Values estimated by a neural network for known or invented materials.

At the ML-RPBE level, the (013) surface plane of orthorhombic Ca2Rh2Al [Amm2] shows an adsorption energy of N by RPBE of -0.33 eV.
According to ML-RPBE, the (211) surface plane of tetragonal Hf2ScIr2 [P4/mbm] has an adsorption energy of N by RPBE of -2.15 eV.
According to ML-r²SCAN, the (131) surface plane of orthorhombic HfMnAl4 [Cmmm] has an adsorption energy of N by r2SCAN of -1.69 eV.
At the ML-BEEF-vdW, on RPBE's structures level, the (101) surface plane of orthorhombic SrPdPb [Pnma] shows an adsorption energy of CO by BEEF-vdW of -1.10 eV.
According to ML-RPBE, the (10-11) surface plane of trigonal Ta5Ga2BiP [P3] has an adsorption energy of N by RPBE of -1.83 eV.
According to ML-r²SCAN, the (01-18) surface plane of rhombohedral Fe4Rh [R-3m] has an adsorption energy of CO by r2SCAN of -1.91 eV.
According to an ML model of the study of adsorption in HSE06 (starting from r2SCAN's structures), the (10-10) surface plane of hexagonal CdTi3N2 [P6_3/mmc] has an adsorption energy of H by HSE06 of -0.99 eV.
At the ML-RPBE level, the (211) surface plane of tetragonal MgNi4P2 [P4_2/mnm] shows an adsorption energy of H by RPBE of -0.44 eV.
According to an ML model of the study of adsorption in HSE06 (starting from r2SCAN's structures), the (100) surface plane of cubic In3AlP4 [P-43m] has an adsorption energy of O by HSE06 of 0.33 eV.
At the ML-RPBE level, the (102) surface plane of tetragonal CaY3Se4 [I4/mmm] shows an adsorption energy of H by RPBE of 0.05 eV.
At the ML model of the study of adsorption in HSE06+D4 (starting from r2SCAN+rVV10's structures) level, the (001) surface plane of monoclinic Ca2MgMnSe4 [P2/m] shows an adsorption energy of O by HSE06+D4 of 1.26 eV.
At the ML model of the study of adsorption in HSE06 (starting from r2SCAN+rVV10's structures) level, the (10-17) surface plane of rhombohedral Rb2Zr2Sc2SeS7 [R3m] shows an adsorption energy of H by HSE06 of 0.44 eV.